Estimates for ideal, clean interfaces

Task: estimate the ML-r²SCAN+rVV10 result for RbErO₂(0001) (R-3m) with a NbIr(101) (P4/mmm) overlayer (remark: this method failed a lab check: work of separation).
Answer: interface separation energy 0.36 J/m²

Q: What does ML-r²SCAN+rVV10 give for Sb(0001) (R-3m) with a ZrH₂(101) (I4/mmm) overlayer?
A: The interface separation energy is 0.86 J/m².

Task: estimate the ML-r²SCAN+rVV10 result for MoO₂(001) (P4₂/mnm) with a Ni(111) (Fm-3m) overlayer.
Answer: interface separation energy 1.94 J/m²

Q: What does ML-r²SCAN+rVV10 give for Y(0001)/C(0001) (graphite type) (remark: this method failed its lab check)?
A: The work of interfacial separation per unit area is 1 J/m².